Machine-learning estimates for known or invented materials (not calculations):

formula, theory, remark, estimated Tauc gap [eV]
amorphous Te40S33Bi27, ML-r2SCAN with HSE06's shift, a learned potential made the glass; this method failed a lab check, 0.94
amorphous Hf66Al21La13 oxide, ML-r2SCAN with HSE06's shift, a learned potential made the glass; this method failed a lab check, 5.63
amorphous Se55Zn34W11 oxide, ML-r2SCAN with HSE06's shift, a learned potential made the glass; this method failed a lab check, 4.34
amorphous Si0.6B0.4O1.31N0.33, ML-r2SCAN with HSE06's shift, a learned potential made the glass; this method failed a lab check, 5.74
amorphous La2O3-Nb2O5-HfO2 (molar ratio 49.5:30.6:19.8), ML-r2SCAN with HSE06's shift, a learned potential made the glass; this method failed a lab check, 4.70
amorphous K2O-SiO2-Ta2O5 (molar ratio 32.2:60.1:7.7), ML-r2SCAN with HSE06's shift, a learned potential made the glass; this method failed a lab check, 5.47
amorphous Te68As20Sb12, ML-r2SCAN with HSE06's shift, a learned potential made the glass; this method failed a lab check, 0.59
amorphous S16Si84, ML-r2SCAN with HSE06's shift, a learned potential made the glass; this method failed a lab check, 1.44
amorphous Ga82As18, ML-r2SCAN with HSE06's shift, a learned potential made the glass; this method failed a lab check, 0.93
amorphous Zn61N30Al9 oxide, ML-r2SCAN with HSE06's shift, a learned potential made the glass; this method failed a lab check, 3.71
amorphous Ta50Si40Hf10 oxide, ML-r2SCAN with HSE06's shift, a learned potential made the glass; this method failed a lab check, 5.03
amorphous HfO2-doped Al2O3 (3.9 mol% HfO2), ML-r2SCAN with HSE06's shift, a learned potential made the glass; this method failed a lab check, 5.68
amorphous SiO2-doped La2O3 (14.8 mol% SiO2), ML-r2SCAN with HSE06's shift, a learned potential made the glass; this method failed a lab check, 5.00
amorphous As17Se83, ML-r2SCAN with HSE06's shift, a learned potential made the glass; this method failed a lab check, 1.49
amorphous Al2O3-Ta2O5-TiO2 (molar ratio 65.2:13.4:21.4), ML-r2SCAN with HSE06's shift, a learned potential made the glass; this method failed a lab check, 4.43
amorphous La2O3-doped PbO (4.7 mol% La2O3), ML-r2SCAN with HSE06's shift, a learned potential made the glass; this method failed a lab check, 2.59
amorphous Si0.84B0.16O1.3N0.41, ML-r2SCAN with HSE06's shift, a learned potential made the glass; this method failed a lab check, 5.65
amorphous Si0.5B0.19Ti0.18Bi0.13O1.58N0.18, ML-r2SCAN with HSE06's shift, a learned potential made the glass; this method failed a lab check, 4.05
amorphous Si46La37Al17 oxide, ML-r2SCAN with HSE06's shift, a learned potential made the glass; this method failed a lab check, 6.39
amorphous SrO-Al2O3-SiO2 (molar ratio 56.8:23.5:19.8), ML-r2SCAN with HSE06's shift, a learned potential made the glass; this method failed a lab check, 5.26
amorphous Ge55Sb27As18, ML-r2SCAN with HSE06's shift, a learned potential made the glass; this method failed a lab check, 0.29
amorphous TeO2-Ta2O5-La2O3 (molar ratio 79.5:11.4:9), ML-r2SCAN with HSE06's shift, a learned potential made the glass; this method failed a lab check, 3.79
amorphous Al0.66Hf0.34O0.54N0.75, ML-r2SCAN with HSE06's shift, a learned potential made the glass; this method failed a lab check, 3.75
amorphous BaO-La2O3 (molar ratio 73.4:26.6), ML-r2SCAN with HSE06's shift, a learned potential made the glass; this method failed a lab check, 4.01
amorphous W84H16 oxynitride with 59% N, ML-r2SCAN with HSE06's shift, a learned potential made the glass; this method failed a lab check, 2.85
amorphous WO3-CaO (molar ratio 70:30), ML-r2SCAN with HSE06's shift, a learned potential made the glass; this method failed a lab check, 4.43
amorphous Ta97Ti3 oxide, ML-r2SCAN with HSE06's shift, a learned potential made the glass; this method failed a lab check, 4.61
amorphous HfO2-Nb2O5-La2O3-SrO (molar ratio 47.4:14.1:14.1:24.4), ML-r2SCAN with HSE06's shift, a learned potential made the glass; this method failed a lab check, 4.72
amorphous Zr90Al10 oxynitride with 79% N, ML-r2SCAN with HSE06's shift, a learned potential made the glass; this method failed a lab check, 2.72
amorphous Sn52Si26W22 oxide, ML-r2SCAN with HSE06's shift, a learned potential made the glass; this method failed a lab check, 3.84
"amorphous Y2O3-SiO2-TiO2 (20 mol% SiO2 and 13.3 mol% TiO2, balance Y2O3)", ML-r2SCAN with HSE06's shift, a learned potential made the glass; this method failed a lab check, 4.70
amorphous Ti65Si26Hf9 oxide, ML-r2SCAN with HSE06's shift, a learned potential made the glass; this method failed a lab check, 4.24